Au$_{3}$Zn contact on aluminum nitride (0001) | ML-r²SCAN with HSE06 band edges (remark: this method failed a lab check) | n-type Schottky barrier height 2.37 eV
monoclinic Be$_{2}$Si$_{5}$O$_{12}$ (space group No. 5), (10$\bar{3}$) face | ML-RPBE | S adsorption energy (RPBE) 0.53 eV
amorphous Mo54B14Sn20Al12 | ML-r²SCAN (remark: a learned potential made the glass) | ρ 8.17 g/cm³
cubic Au$_{2}$RhIn (space group No. 216) | ML-r²SCAN | plasma frequency ω$_{p}$ 6.58 eV
interface between niobium(110) and Ti-ended calcium titanate (010) | ML-r²SCAN+rVV10 with HSE06 band edges | n-type Schottky barrier height 0.25 eV
rhombohedral barium titanate (11$\bar{2}$0) with a Ta$_{2}$AlC(0001) overlayer | ML-r²SCAN+rVV10 with HSE06 band edges (remark: this method failed a lab check) | n-type Schottky barrier height 0.23 eV
melt-quenched amorphous (ZrO$_{2}$)$_{0.726}$(Y$_{2}$O$_{3}$)$_{0.274}$ | ML-r²SCAN+rVV10 (remark: a learned potential made the glass) | ρ 5.38 g/cm³
tetragonal Sr$_{2}$Zn$_{3}$In$_{4}$Al (space group No. 115) | ML-r²SCAN | shear modulus 27.4 GPa
orthorhombic Ba$_{4}$Sn$_{3}$O$_{10}$ (space group No. 42), Sn-site vanadium | ML-DD-RSH-CAM (remark: further charges may be stable) | (0/+1) charge transition level above the VBM 2.17 eV
melt-quenched amorphous Hf$_{11}$Ge$_{80}$Sb$_{9}$ | ML-r²SCAN (remark: a learned potential made the glass) | ε(0) 25.1
rhombohedral RbRaCuH$_{4}$ (space group No. 166) | ML-r²SCAN | effective mass of a hole (m*$_{h}$) 1.72 m₀
CaB2O4 (space group Pbcn), interstitial Ca | ML-r²SCAN with HSE06 band edges (remark: further charges may be stable) | (0/+1) charge transition level above the VBM 5.66 eV
NbPtSi contact on silicon(100), with interfacial Ca | ML-r²SCAN with HSE06 band edges (remark: this method failed a lab check) | n-type Schottky barrier height 0.42 eV
magnesium carbonate (10$\bar{1}$4)/cesium lead chloride (100) interface, coincidence cell 3 | ML-r²SCAN+rVV10 with HSE06 band edges | valence band offset E$_{v}$(MgCO$_{3}$) − E$_{v}$(CsPbCl$_{3}$) -3.00 eV
tetragonal Sn (space group No. 141), dilute limit of La doping | ML-r²SCAN | heat of solution ΔH$_{sol}$ from the pure element -1.61 eV
monoclinic CuNb$_{2}$O$_{6}$ (space group No. 12) | ML-HSE | predicted bandgap 3.62 eV
rhombohedral Ni$_{3}$Zn$_{4}$ (space group No. 166) | ML-r²SCAN, quasi-harmonic to first order | α$_{V}$/3 at 300 K (r2SCAN) 14.6 10⁻⁶/K
BiSc$_{0.75}$Al$_{0.25}$O$_{3}$/LaY$_{0.25}$Al$_{0.75}$O$_{3}$ heterojunction, strained to SrTiO$_{3}$ (001) | an ML model of a dielectric-dependent hybrid + spin-orbit coupling (remark: this method failed a lab check) | valence band offset E$_{v}$(BiAl$_{0.25}$Sc$_{0.75}$O$_{3}$) − E$_{v}$(LaAl$_{0.75}$Y$_{0.25}$O$_{3}$) 1.05 eV
Y8As3NSe4 (space group R-3m) | ML-r²SCAN, quasi-harmonic to first order | α$_{V}$/3 at 300 K (r2SCAN) 11.0 10⁻⁶/K
Sr3Ca2CoRhO8 (space group Fdd2) | ML-r²SCAN | optical dielectric constant calculated with r2SCAN 5.21
Pb(111) on La2O3(0001) (A-type sesquioxide structure) | ML-r²SCAN+rVV10 with HSE06 band edges | n-type Schottky barrier height 2.21 eV
a-HfO$_{2}$/crystalline Hf$_{3}$AlC$_{4}$ interface | ML-r²SCAN (remark: a learned potential made the glass) | rigid work of separation 3.23 J m⁻²
monoclinic Cs$_{2}$RbLaF$_{6}$ (space group No. 14) | ML-r²SCAN | conduction-band effective mass 0.52 m₀
rhombohedral BiInO$_{3}$ (space group No. 160), (11$\bar{2}$3) face | ML-r²SCAN | γ$_{surf}$ 0.90 J m⁻²
Ta2B on GaAs(110) | ML-r²SCAN | specific interface energy γ$_{i}$ 1.38 J m⁻²
monoclinic Ac$_{5}$Se$_{4}$ (space group No. 11) | ML-r²SCAN+rVV10 | shear modulus 24.0 GPa
orthorhombic SrBiO$_{2}$I (space group No. 62) | ML-r²SCAN, quasi-harmonic to first order | α$_{V}$/3 at 300 K (r2SCAN) 16.6 10⁻⁶/K
Na3Mn2F7 (space group I4/mmm) | ML-HSE | ε$_{∞}$ 2.02
melt-quenched amorphous (In$_{2}$O$_{3}$)$_{0.56}$(Bi$_{2}$O$_{3}$)$_{0.44}$ | ML-r²SCAN+rVV10 (remark: a learned potential made the glass) | Young's modulus E 65 GPa
amorphous Co77B18Si5 | ML-r²SCAN (remark: a learned potential made the glass; the modulus is about 15% above a fully relaxed glass's) | Young's modulus E 177 GPa
beryllium oxide (11$\bar{2}$0) with a platinum(111) overlayer | ML-r²SCAN+rVV10 with HSE06 band edges (remark: this method failed a lab check) | n-type Schottky barrier height 5.58 eV
tetragonal AgAlSi$_{2}$As$_{4}$ (space group No. 121), (102) face | ML-r²SCAN | valence band maximum below the vacuum level 5.13 eV